Machine-learning estimates, not calculations

1. Fm-3m CaO(100) on R-3c LaAlO3(01-12): ML-r2SCAN+rVV10 ideal work of separation 0.83 J m-2
2. hexagonal BeO(11-20)/orthorhombic Ca2Si(100): ML-r2SCAN+rVV10 ideal work of separation 0.58 J m-2
3. orthorhombic perovskite SrNbO3(010)/hexagonal BaAgP(10-10): ML-r2SCAN+rVV10 (remark: this method failed a lab check: work of separation) ideal work of separation 0.74 J m-2
4. hexagonal Ru(10-11)/tetragonal AuI(001): ML-r2SCAN+rVV10 (remark: this method failed a lab check: work of separation) ideal work of separation 1.29 J m-2
5. cubic LaNi2(111)/trigonal MgBe2N2(0001): ML-r2SCAN+rVV10 (remark: this method failed a lab check: work of separation) ideal work of separation 1.37 J m-2
6. CsCl-type YbPd(110)/cubic Ge(110): ML-r2SCAN+rVV10 (remark: this method failed a lab check: work of separation) ideal work of separation 2.27 J m-2
7. tetragonal WSi2(001)/trirutile MgSb2O6(100): ML-r2SCAN+rVV10 (remark: this method failed a lab check: work of separation) ideal work of separation 2.83 J m-2
8. pyrochlore Lu2Sn2O7(110)/cubic Li2Se(111): ML-r2SCAN+rVV10 ideal work of separation 0.94 J m-2
9. Fe(110) in contact with O-ended delafossite-structured PtCoO2(0001): ML-r2SCAN+rVV10 (remark: this method has passed no lab check, and failed one on pairs that react) ideal work of separation 4.05 J m-2
10. orthorhombic RuB2(110)/tetragonal InGaP2(100) [zincblende (110)]: ML-r2SCAN+rVV10 (remark: this method failed a lab check: work of separation) ideal work of separation 2.2 J m-2
11. orthorhombic CaAg(001)/face-centered cubic Rh(111): ML-r2SCAN+rVV10 ideal work of separation 2.8 J m-2
12. inverse perovskite Ti3AlN(110)/face-centered cubic Al(110): ML-r2SCAN+rVV10 ideal work of separation 4.51 J m-2
13. tetragonal Ir3Si(110)/cubic SrTiO3(110): ML-r2SCAN+rVV10 (remark: this method failed a lab check: work of separation) ideal work of separation 1.6 J m-2
14. hexagonal Ti(0001)/orthorhombic OsAs2(101): ML-r2SCAN+rVV10 (remark: this method failed a lab check: work of separation) ideal work of separation 4.48 J m-2
15. Ce(001) in contact with FeB-structured HfSi(111): ML-r2SCAN+rVV10 (remark: this method has passed no lab check, and failed one on pairs that react) ideal work of separation 2.68 J m-2
16. cubic CrN(100)/cubic CuI(100): ML-r2SCAN+rVV10 ideal work of separation 0.89 J m-2